Output of a DFT surrogate for known or invented materials

As4Te3Se3 (space group Cm) was studied in ML-r2SCAN+rVV10, where its elastic constant (C12) equals 20 GPa.